Estimated by a model fitted to DFT

Calculations on Cmcm HfGe2(001) on R-3m CuRhO2(10-14) with surrogate r2SCAN+rVV10 (remark: this method failed a lab check: work of separation) yield a separation work of 2.74 J m⁻². With surrogate r2SCAN+rVV10, we obtain for the Ti2InN(0001)/Nb(100) interface a separation work of 4 J m⁻². Calculations on the BaO(100)/YScO3(001) interface with surrogate r2SCAN+rVV10 yield a separation work of 0.9 J m⁻². With surrogate r2SCAN+rVV10, we obtain for the hexagonal NbN(10-10)/GaAs(110) interface (remark: this method failed a lab check: work of separation) a separation work of 0.6 J m⁻². Calculations on the V-ended cubic perovskite-type SrVO3(001)/Ni(001) interface with surrogate r2SCAN+rVV10 (remark: this method has passed no lab check, and failed one on pairs that react) yield an ideal work of separation (W_sep) of 2.25 J m⁻². Calculations on the Cu2GeTe3(101)/Tc(0001) interface with surrogate r2SCAN+rVV10 yield a separation work of 2.42 J m⁻². With surrogate r2SCAN+rVV10, we obtain for the Pd-ended delafossite-type PdCoO2(0001)/Zn(0001) interface (remark: this method has passed no lab check, and failed one on pairs that react) an ideal work of separation (W_sep) of 3.73 J m⁻². Calculations on I4/mcm CuAl2(110) on P63/mmc Ta3AlC2(0001) with surrogate r2SCAN+rVV10 yield a separation work of 3.99 J m⁻². With surrogate r2SCAN+rVV10, we obtain for the ZrC(100)/Ti3AlC(100) interface a separation work of 2.78 J m⁻². Calculations on the ZrW2(111)/CdTe(111)B interface with surrogate r2SCAN+rVV10 (remark: this method failed a lab check: work of separation) yield a separation work of 2.55 J m⁻². Calculations on the Ta(110)/SnTe(111) interface with surrogate r2SCAN+rVV10 (remark: this method failed a lab check: work of separation) yield a separation work of 2.61 J m⁻². Calculations on the Cs2PtCl6(110)/PtS(101) interface with surrogate r2SCAN+rVV10 yield a separation work of 0.28 J m⁻². Calculations on Fm-3m Al(110) on I41/amd TiO2(112) with surrogate r2SCAN+rVV10 (remark: this method failed a lab check: work of separation) yield a separation work of 1.31 J m⁻². With surrogate r2SCAN+rVV10, we obtain for the Cu(111)/PdGa(111) interface a separation work of 2.88 J m⁻². Calculations on the SrO-ended cubic perovskite-type SrTiO3(001)/Bi(0001) interface with surrogate r2SCAN+rVV10 (remark: this method failed a lab check: a work of adhesion's change between two substrates) yield an ideal work of separation (W_sep) of 0.37 J m⁻². Calculations on the RuO2(100)/Si(110) interface with surrogate r2SCAN+rVV10 (remark: this method failed a lab check: work of separation) yield a separation work of 3.81 J m⁻². Calculations on the NiSb(10-10)/Ca2ZnN2(110) interface with surrogate r2SCAN+rVV10 (remark: this method failed a lab check: work of separation) yield a separation work of 0.77 J m⁻². With surrogate r2SCAN+rVV10, we obtain for Fm-3m LiI(100) on Pnnm OsSb2(101) a separation work of 0.45 J m⁻². Calculations on the TaN(10−11) (ε-TaN type)/La(001) interface with surrogate r2SCAN+rVV10 (remark: this method has passed no lab check, and failed one on pairs that react) yield an ideal work of separation (W_sep) of 2.74 J m⁻². With surrogate r2SCAN+rVV10, we obtain for the CuInS2(103)/AgCoO2(0001) interface a separation work of 1.64 J m⁻². Calculations on the Ti3InN(110)/ZnSnAs2(110) interface with surrogate r2SCAN+rVV10 (remark: this method failed a lab check: work of separation) yield a separation work of 3.09 J m⁻². Calculations on Pm-3m PrHg(111) on Pm-3m YMg(100) with surrogate r2SCAN+rVV10 yield a separation work of 2 J m⁻². With surrogate r2SCAN+rVV10, we obtain for R-3m Ba3V2O8(0001) on Fd-3m MgAl2O4(111) a separation work of 2.3 J m⁻². With surrogate r2SCAN+rVV10, we obtain for the TlF(100)/NaNO3(10-14) interface a separation work of 0.18 J m⁻². Calculations on the ScAlN2(100) [wurtzite (11-20)]/RbLuO2(0001) interface with surrogate r2SCAN+rVV10 yield a separation work of 0.62 J m⁻². Calculations on the VNi3(101)/CdAs2(100) interface with surrogate r2SCAN+rVV10 (remark: this method failed a lab check: work of separation) yield a separation work of 3.36 J m⁻². With surrogate r2SCAN+rVV10, we obtain for the bismite-type Bi2O3(010)/AgMg(110) interface (remark: this method failed a lab check: a work of adhesion's change between two substrates) an ideal work of separation (W_sep) of 0.75 J m⁻². Calculations on the Ta2C(0001)/LaZn(110) interface with surrogate r2SCAN+rVV10 yield a separation work of 3.09 J m⁻². With surrogate r2SCAN+rVV10, we obtain for Fmmm Rb2P3(111) on Fd-3m ZnGa2O4(100) a separation work of 1.06 J m⁻². Calculations on the TiB2(10-12)/CsH(100) interface with surrogate r2SCAN+rVV10 (remark: this method failed a lab check: work of separation) yield a separation work of 1.34 J m⁻². Calculations on the Mg(0001)/Pd2Si(10-10) interface with surrogate r2SCAN+rVV10 yield a separation work of 2.46 J m⁻². With surrogate r2SCAN+rVV10, we obtain for R-3m Bi4Se3(0001) on F-43m AlP(111)B (remark: this method failed a lab check: work of separation) a separation work of 0.93 J m⁻².